| Formula | Symmetry | System | Theory | Remark | Ionization potential (IP) [eV] |
|---|---|---|---|---|---|
| (110)-oriented Ba3GaSb3 surface | Cmce | from the bulk band edges | ML-r²SCAN+rVV10 | - | 3.31 |
| (100)-oriented K2Cu(TeO4)2·2H2O surface | P2_1/c | from the bulk band edges | ML-r2SCAN | - | 5.82 |
| (101)-oriented Rb2VO2F3 surface | Pnma | from the bulk band edges | ML-r2SCAN | - | 6.19 |
| (001)-oriented Li2WO4·H2O surface | Ama2 | from the bulk band edges | ML-HSE06 | - | 8.34 |
| (100)-oriented ScMnAsO surface | P4/nmm | from the bulk band edges | ML-HSE06 | - | 4.02 |
| (010)-oriented TlCuVO4 surface | P-1 | from the bulk band edges | ML-HSE06 | - | 6.94 |
| (10-1)-oriented Ba2Sr4Nb3Al3O18 surface | P2_1/c | from the bulk band edges | ML-HSE06 | - | 6.55 |
| (20-1)-oriented Ba2Bi2O2Te3 surface | C2/m | from the bulk band edges | ML-r²SCAN+rVV10 | - | 4.82 |
| Gd2ZnO4 | C2/m | (110) surface, from the bulk band edges | ML-HSE06 | - | 6.07 |
| Ga2GeSe4 | C2/m | (201) surface, from the bulk band edges | ML-HSE06 | - | 5.12 |
| (001)-oriented Ag2SiS3 surface | C2/c | from the bulk band edges | ML-r2SCAN | - | 5.58 |
| (010)-oriented BaSrSiS4 surface | P2_1/m | from the bulk band edges | ML-HSE06 | - | 6.57 |
| (001)-oriented AgMoAsO4 surface | P-1 | from the bulk band edges | ML-r²SCAN+U | - | 5.17 |
| (11-1)-oriented SbB2O3F3 surface | C2 | from the bulk band edges | ML-r²SCAN+rVV10 | - | 8.08 |
| Gd4Si3GeO14 | Fmmm | (011) surface, from the bulk band edges | ML-HSE06 | - | 7.84 |
| CHCsN2 | P212121 | (011) surface, from the bulk band edges | ML-HSE06 | - | 5.30 |
| (001)-oriented Bi2SnS4 surface | Pnma | from the bulk band edges | ML-HSE06 | - | 5.80 |
| (131)-oriented lithium sulfate surface | Cmcm | from the bulk band edges | ML-r2SCAN | - | 7.78 |
| (01-1)-oriented CsSrB2P3 surface | P-1 | from the bulk band edges | ML-r2SCAN | - | 3.81 |
| (31-2)-oriented NiSbS3 surface | C2/m | from the bulk band edges | ML-HSE06 | - | 5.76 |
| Rb2TiF6 | P-3m1 | (01-11) surface, from the bulk band edges | ML-HSE06 | - | 10.32 |
| (01-1)-oriented CaEr4Ti4PbO17 surface | P1 | from the bulk band edges | ML-HSE06 | 4f levels left out | 7.53 |
| BeTl3SnP13 | P21/c | (011) surface, from the bulk band edges | ML-HSE06 | - | 4.95 |
| (101)-oriented Y4N2S3 surface | Pnnm | from the bulk band edges | ML-r2SCAN | - | 4.96 |